Surrogate-model predictions

TiO2 (space group P42/mnm), As migration by the interstitial mechanism, rutile, charge -1 by ML-r2SCAN → energy barrier for diffusion (excluding formation) 0.96 eV
Nb (space group Im-3m), H(Nb) diffusing via V(Nb), bcc by ML-r2SCAN → energy barrier for diffusion (excluding formation) 0.74 eV
Al2O3, S_i with charge 0, corundum by surrogate r2SCAN → migration barrier 1.5 eV
Si (space group Fd-3m), Mg_i carrying total charge 0, diamond-cubic by ML-estimated r2SCAN → migration energy 1.21 eV
HfO2, 0 state of Te_O + V_O complex, polar orthorhombic by surrogate HSE06 → migration barrier 3.35 eV
ZnTe (space group F-43m), O hopping via vacancies, zinc-blende, on Te's site, paired with a vacancy of Te, charge 0 by ML-r2SCAN → activation energy for migration 2 eV
zinc-blende ZnS, Te on S moving with a neighbouring V_S [-2] by ML-predicted HSE06 → hopping barrier for long-range diffusion 3.12 eV
SiC, Hf_C-V_C pair [-1], 4H by ML-estimated HSE06 → rate-limiting migration barrier 4.42 eV
Si2N2O (space group Cmc21), Te on N moving with a neighbouring V_N in charge state 0, orthorhombic by estimated HSE06 → migration barrier 4.73 eV
Y2O3 (space group Ia-3), mobile interstitial Sr carrying total charge +2, bixbyite by estimated HSE06 → rate-limiting migration barrier 1.73 eV
wurtzite BeO, C_O-V_O pair in charge state -2 by ML-estimated r2SCAN → migration energy 5.58 eV
Ga2O3 (space group C2/m), Sr_Ga + V_Ga complex, q = -4, β-phase by ML-estimated r2SCAN → kinetic barrier to long-range diffusion 2.27 eV
ZrSiO4, Al in interstitial configuration in the +1 charge state, zircon-type by ML-predicted r2SCAN → kinetic barrier to long-range diffusion 0.54 eV
BN (space group P63/mmc), interstitial Cr diffusion, hexagonal, charge 0 by ML-estimated r2SCAN → migration barrier 0.23 eV
InP (space group F-43m), interstitial Ti atoms in charge state +1, zinc-blende by surrogate r2SCAN → migration energy 1.28 eV
Cu, P_Cu bound to a nearest-neighbour Cu vacancy, fcc by surrogate r2SCAN → migration energy 0.9 eV
CaF2 (space group Fm-3m), Ge interstitial [+4], fluorite-type by estimated r2SCAN → migration enthalpy 2.32 eV